Estimates for ideal, clean interfaces

[surrogate r2SCAN+rVV10] L12 ThRh₃ (100) covered by cubic MgPd (110): W_sep = 3.11 J m-2
[surrogate r2SCAN+rVV10] trigonal Ge₂As₂Te₅ (0001) covered by rhombohedral NaRhO₂ (0001): W_sep = 0.66 J m-2
[surrogate r2SCAN+rVV10] Fd-3m LuIr2(100) on P6/mmm ThIr5(10-10): W_sep = 4.02 J m-2
[surrogate r2SCAN+rVV10] rhombohedral Y₂C (0001) covered by orthorhombic CuTe (001): W_sep = 2.12 J m-2
[surrogate r2SCAN+rVV10] Sr (111) on top of Ta-terminated tungsten carbide-type TaN (10−11) (remark: this method has passed no lab check, and failed one on pairs that react): W_sep = 1.98 J m-2
[surrogate r2SCAN+rVV10] Im-3m Ta(110) on P212121 Rb2S5(001) (remark: this method failed a lab check: work of separation): W_sep = 4.02 J m-2
[surrogate r2SCAN+rVV10] rock-salt TbTe (100) covered by cubic TiW (100) [bcc (100)]: W_sep = 2.22 J m-2
[surrogate r2SCAN+rVV10] orthorhombic SrRuO₃ (100) covered by orthorhombic Zr₃AlN (010): W_sep = 3.91 J m-2
[surrogate r2SCAN+rVV10] monoclinic Nb₂O₅ (111) covered by cubic Nb₃Al₂C (100) (remark: this method failed a lab check: work of separation): W_sep = 2.85 J m-2
[surrogate r2SCAN+rVV10] R-3m RbLaO2(10-14) on Fm-3m KF(100): W_sep = 0.74 J m-2
[surrogate r2SCAN+rVV10] cubic BeS (110) covered by TiSi₂ (021) (Cmcm) (remark: this method failed a lab check: work of separation): W_sep = 0.49 J m-2
[surrogate r2SCAN+rVV10] A15 Nb₃Au (111) covered by trigonal Ni₂In₃ (01-11): W_sep = 3 J m-2
[surrogate r2SCAN+rVV10] zircon-type ZrSiO₄ (110) covered by trigonal HfS₂ (0001): W_sep = 0.21 J m-2
[surrogate r2SCAN+rVV10] CsCl-type PrHg (110) covered by tetragonal TiAl (110): W_sep = 2.03 J m-2
[surrogate r2SCAN+rVV10] orthorhombic PbBr₂ (100) covered by TiSi₂ (111) (Fddd) (remark: this method failed a lab check: work of separation): W_sep = 0.35 J m-2
[surrogate r2SCAN+rVV10] spinel Mg₂GeO₄ (111) covered by MAX-phase V₂GaC (0001) (remark: this method failed a lab check: work of separation): W_sep = 3.54 J m-2